Values estimated by a neural network for materials that may not exist (not first-principles results):

ML-DD-RSH-CAM run on trigonal BaSb2O6 in P-31m, No. 162, point defect Ho_Ba (remark: further charges may be stable; 4f levels left out) finished: trap level Et − Ev (0/1+) = 6.04 eV
ML-DD-RSH-CAM run on Sn3CO8 in Immm, interstitial Sn (remark: further charges may be stable) finished: trap level Et − Ev (0/1+) = 4.50 eV
ML-HSE06 run on orthorhombic Zr(CN2)2 in Pbcn, No. 60, point defect S_N (remark: further charges may be stable) finished: trap level Et − Ev (0/1+) = 2.74 eV
ML-HSE06 run on tetragonal TiO2 in I4_1/amd, No. 141, point defect F_O (remark: further charges may be stable) finished: trap level Et − Ev (0/1+) = 3.70 eV
ML-DD-RSH-CAM run on orthorhombic AlFeSe3 in Cmc2_1, No. 36, point defect Se_Al (remark: further charges may be stable) finished: trap level Et − Ev (0/1+) = 0.58 eV
ML-HSE06 run on CaAlO(BO3) in Ccc2, Fe on Ca's site (remark: further charges may be stable) finished: trap level Et − Ev (0/1+) = 2.56 eV
ML-HSE06 run on SrMg2S3 in P-3m1, Cl on S's site (remark: further charges may be stable) finished: trap level Et − Ev (0/1+) = 3.52 eV
ML-r2SCAN with HSE06 band edges run on tetragonal CaHfO3 in I4_1/a, No. 88, point defect O_i (remark: further charges may be stable) finished: trap level Et − Ev (0/1+) = 0.84 eV
ML-HSE06 run on hexagonal Cs2Ni3S4 in P6_3/mmc, No. 194, point defect Ba_Cs (remark: further charges may be stable) finished: trap level Et − Ev (0/1+) = 1.43 eV
ML-DD-RSH-CAM run on BaAgSeF in P4/nmm, Sr on Ag's site (remark: further charges may be stable) finished: trap level Et − Ev (0/1+) = 2.82 eV
ML-HSE06 run on rhombohedral NaSmTe2 in R-3m, No. 166, point defect N_Te (remark: further charges may be stable; 4f levels left out) finished: trap level Et − Ev (0/1+) = 0.09 eV
ML-HSE06 run on triclinic Ba2MgAlN3 in P-1, No. 2, point defect Al_i (remark: further charges may be stable) finished: trap level Et − Ev (0/1+) = 2.33 eV